Estimates, from a fitted model

Columns: ML-estimated band gap [eV]; ML-estimated hardness [gigapascals]; ML-estimated bulk modulus [gigapascals]; ML-estimated room-temperature thermal conductivity [W/m·K]; ML-estimated static dielectric constant
KMoO₄Rb = 4.66, 1.5, 26.5, 1.5, 6.3
NiSI (space group P21/c) = 1.29, 2.4, 27.1, 4.0, 8.2
Cl₆H₂Pt = 2.12, 1.2, 14.0, 2.0, 4.63
Rb₀.₉₆Cs₀.₀₄Pb₂Cl₅ (space group I4/mcm) = 4.35, 0.37, 17.9, 0.45, 24.0
As₂MgSn = 1.11, 3.6, 54, 5.6, 12.1
Mg2CdSe1.5S1.5 = 3.38, 1.6, 55, 3.0, 7.6
GaRbTe₂ = 1.70, 1.0, 17.7, 1.2, 9.0
Ga3.2In0.8Se3 = 1.45, 2.2, 39.0, 1.5, 14.8
InAs₀.₅₇Sb₀.₄₃ = 0.13, 3.0, 54, 7.6, 15.6
La₂O₅Sr₂ = 5.04, 5.5, 96, 1.6, 27.0
HoKO₂ = 5.96, 4.0, 86, 5.3, 12.2
Ga₁.₆₉Sb₀.₃₁Te₀.₁₅ = 0.73, 2.7, 50.1, 6.6, 25.4
Mg₃Sc₀.₀₄Sb₁.₉₈Te₀.₀₂ = 0.87, 0.64, 39.7, 1.5, 27.5
Lu₁.₃₉Tm₀.₆₁Si₂O₇ = 7.08, 10, 162, 4.7, 8.3
LaTe₆Tl₉ = 0.46, 1.2, 29.4, 0.45, 45.0
Na₁.₉₇Rb₀.₀₃CaP₂O₇ = 6.96, 3.4, 52, 1.7, 7.4